Machine-learned estimates follow: all values approximate what the named method would give, and none is a calculation or measurement. Some random noise has been added.

The table lists the ML-HSE06 binding energy (separated minus paired, all defects neutral) for a complex of Re on the Ge sublattice and an interstitial Cu atom at nearest-neighbour separation in germanium as 1.9 eV.
ML-HSE06 puts the association energy (energy released on pairing, with all species neutral) for a complex of vanadium at an interstitial site and W at an interstitial site at nearest-neighbour separation in ZrO2 (P21/c) at 0.5 eV.
The value we adopt for the ML-HSE06 pairwise binding energy of Sr at a site normally held by Si with one Ag atom in an interstitial position as its nearest neighbour in Si2N2O (remark: all defects neutral) is 5.74 eV.
The ML-r2SCAN result for the bulk-to-interface segregation energy of Ga at a site normally held by Si at the amorphous Zr0.6Tm0.4O1.54N0.17/Si(001) interface (remark: an idealized interface; a learned potential made the glass) is -0.3 eV.
The value we adopt for the ML-HSE06 defect-pair binding energy (all species neutral, positive for attraction) of 4H-SiC containing the Pd_i defect and one Cu atom in place of a host Si atom as nearest neighbours is about 4.3 eV.
With exchange and correlation described by ML-HSE06, the neutral-interstitial binding energy for a dopant-vacancy complex of composition Bi4V in Ge with one Ag atom in an interstitial position attached is 0.7 eV.
When an interface holding an amount of B equivalent to 0.50 ML between Al(001) and MgB2(10-11) (aluminium diboride structure) (remark: this method has passed no lab check, and failed one on pairs that react) is treated with ML-r2SCAN+rVV10, the work of separation after relaxation is 2.4 J/m².
Question: For the Mo interstitial at the amorphous Nb2O5/Si(001) interface (remark: an idealized interface; a learned potential made the glass), what is the bulk-to-interface segregation energy in ML-r2SCAN? Answer: -0.7 eV.
If you need the binding energy (drop in energy from two distant neutral defects to one neutral pair) for Ge (Fd-3m) with Re at a site normally held by Ge sitting right next to the Co interstitial, ML-HSE06 gives 1.64 eV.
If you need the neutral complex binding energy for the nearest-neighbour configuration of an interstitial F atom and the Pt-on-B substitution in BAs (F-43m), ML-HSE06 gives 1.42 eV.
As for Pt3Si on SiGe(110) with interstitial Cu at the interface (remark: an idealized interface), the interface segregation energy (lowest-energy interface site minus semiconductor bulk site) with ML-r2SCAN comes out at -2.05 eV.
In ML-r2SCAN, the interfacial dopant segregation energy associated with RhGa on Si(111) with an interstitial B atom at the interface (remark: an idealized interface) is -2.6 eV.
If you need the binding energy for the Nb interstitial in the first coordination shell of Al occupying one Sc site in Sc2O3 (remark: all defects neutral), ML-HSE06 gives 0.9 eV.
In ML-HSE06, the pair binding strength (energy by which the neutral pair lies below its separate neutral constituents) associated with SrTiO3 with one Li atom in an interstitial position sitting right next to C occupying one O site is about 2.73 eV.
The ML-r2SCAN result for the segregation energy per atom (most stable interface position minus a position inside the semiconductor) of the Sc3Si5/Si(001) interface with substitutional As on the Si site (remark: an idealized interface) is -0.8 eV.
ML-HSE06 | substitutional Sb on the O site in the first coordination shell of the Cr-on-Sn substitution in rutile SnO2 | pairing energy (isolated neutral defects minus neutral pair, positive if bound) | 1.4 eV
